Source of all values: a machine-learned model estimating the named method's output, not calculations or measurements. Some random noise has been added.

The ML-predicted HSE06 result for the pair binding energy of O at an interstitial site in the first coordination shell of a single Mn interstitial in germanium (remark: all defects neutral) is about 1.3 eV.
ML-predicted r2SCAN | an extra O atom between lattice sites at the junction of Gd5Si3 and Si(111) (remark: an idealized interface) | segregation energy (negative when the best interface site is more stable than a site inside the semiconductor) | -2.01 eV
The ML-predicted HSE06 prediction for the overall binding energy of the dopant-decorated vacancy TeAlV in Ge (remark: all defects neutral) is 3.1 eV.
The short answer is that the ML-predicted r2SCAN dopant segregation energy for an extra Zn atom between lattice sites at the buried interface of Lu3Si5-covered Ge(111) (remark: an idealized interface) is -2.1 eV.
The entry for a complex of a single B interstitial and one Se atom in place of a host O atom at nearest-neighbour separation in ZrSiO4 records the ML-predicted HSE06 pair stabilization energy (energy saved by combining two neutral defects into a neutral complex) as about -0.4 eV.
The entry for the interface between Pd(111) and rock salt-type BaO(001) containing 11.7 atoms of C per square nanometre (remark: this method failed a lab check: a work of adhesion's change between two substrates) records the ML-predicted r2SCAN+rVV10 film-substrate work of separation (including relaxation, with the impurity remaining on the surface where it is more stable) as 1.7 J/m2.
